At the ML-GW (G0W0 from r2SCAN) level, La2CaB10O19 [C2] shows an estimated bandgap energy of 9.04 eV.
At the ML-DD-r2SCANH with spin-orbit coupling level, Ti11Sr2O24 [P1] shows an estimated bandgap energy of 4.83 eV.
According to ML-r²SCAN, TaAlB [C2/m] has a ΔHf of -0.53 eV atom⁻¹.
At the ML-r²SCAN level, Ta47W17(10-2) surface [P2/m] shows a vacuum work function of 4.44 eV.
At the ML-r2SCAN+rVV10 level, amorphous 68.2SiO2·15.3La2O3·14.1MgO·2.4Al2O3 (remark: a learned potential made the glass) shows a modulus of elasticity of 78 GPa.
According to ML-r2SCAN with hybrid band edges, Ba0.1Mg0.9O deposited on Si (remark: a learned potential made the glass; this method failed a lab check) has a conduction band step from the semiconductor to the insulator of 1.41 eV.
According to ML-r2SCAN+U+rVV10, VLiRb2Cl6 [C2/m] has a valence-band hole effective mass of 8.9 mₑ.
At the ML-r2SCAN+rVV10 level, amorphous Ge37P6Te57 (remark: a learned potential made the glass) shows a modulus of elasticity of 25.1 GPa.
At the ML-r2SCAN+rVV10 level, Cr (110) in contact with LaGaO3 (010) (remark: this method failed a lab check) shows a reversible work per unit area to separate the interface into two free surfaces of 3.06 J m-2.
According to ML-HSE06 + spin-orbit coupling, the Cd0.4375Zn0.5625Se/ZnTe interface grown on Ge(110) (remark: this method failed a lab check) has a conduction band step from the first layer to the second layer of 0.75 eV.
At the ML-r2SCAN+rVV10 level, P63/mmc K3Sb(0001) on F-43m GaAs(100), fit 2 (remark: this method failed a lab check) shows a work per unit area to separate the interface into two free surfaces of 0.73 J m-2.
According to ML-r²SCAN, CuRh9Ta2 [P-6m2] has a modulus of elasticity in shear of 119 GPa.
At the ML-r2SCAN+rVV10 level, Pnma PtSi(101) on Ccce AuSn4(010) (remark: this method failed a lab check) shows a work per unit area to separate the interface into two free surfaces of 1.68 J m-2.
At the ML-r2SCAN+rVV10 with HSE06 band edges level, Mo (110) in contact with La2O3 (0001) shows a Schottky barrier height for electrons of 1.34 eV.
At the ML model of a dielectric-dependent hybrid + spin-orbit coupling level, the Ag0.5K0.5NbO3/Sr0.5Ba0.5TiO3 interface grown on SrTiO3(001) (remark: this method failed a lab check) shows a valence band step from the second layer to the first layer of 0.19 eV.
According to ML-r2SCAN+rVV10, amorphous 55.8HfO2·16.3Al2O3·18.6ZrO2·9.3SiO2 (remark: a learned potential made the glass) has an E_form of -3.52 eV atom⁻¹.